# Learned estimates of DFT results (not simulated directly)

We ran ML-r²SCAN on the (0001) surface of RbCd4P3 [R-3m] and found that its surface energy is 0.4 J/m2.
We ran ML-r²SCAN on B<sub>8</sub>PdSr<sub>3</sub> [R-3m, no. 166] and found that its predicted band gap is 0.0 eV.
We ran ML-r²SCAN on CuNPtSr<sub>2</sub> [P4/mmm, no. 123] and found that its plasma frequency is 2.7 eV.
We ran ML-r2SCAN+rVV10 with HSE06 band edges on a Ti<sub>5</sub>Si<sub>3</sub>(10-10) [P6<sub>3</sub>/mcm] contact on LaAlO<sub>3</sub>(110) [Pm-3m] (remark: this method failed a lab check) and found that its electron barrier is 0.4 eV.
We ran ML-RPBE on the (001) surface of Ni7Be4Pb [P4/nmm] and found that its adsorption energy of H by RPBE is 0.0 eV.
We ran ML-r2SCAN with hybrid band edges on the a-HfSrO<sub>3</sub>/GaN heterojunction (remark: a learned potential made the glass; this method failed a lab check) and found that its electron barrier is 1.8 eV.
When dilute-limit La incorporation in rhenium [P6<sub>3</sub>/mmc, no. 194] is calculated with ML-r²SCAN, the heat of solution from its element is 4.6 eV.
We ran ML-r2SCAN+rVV10 on a single S ↔ Al site swap in AlHS [Pnnm, no. 58] (charge: 0) and found that its energy to exchange two nearby atoms is 5.5 eV.
When Ni<sub>5</sub>ReZn<sub>2</sub> [P4/mmm, no. 123] is calculated with ML-r²SCAN, the shear modulus is 85 GPa.
We ran ML-r2SCAN+rVV10 with HSE06 band edges on N substituting for Sb in CaSb<sub>2</sub>Zn<sub>2</sub> [P-3m1, no. 164] (remark: further charges may be stable) and found that its transition level above valence band (0/-1) is 0.3 eV.
When Cs3B3S2Se4 [C2/c] is calculated with ML-r2SCAN+rVV10, the shear modulus is 6 GPa.
We ran ML-r2SCAN+rVV10 on RuAl(110) on MoN(0001) (δ-MoN structure) (remark: this method failed a lab check) and found that its work of separation is 3.7 J/m².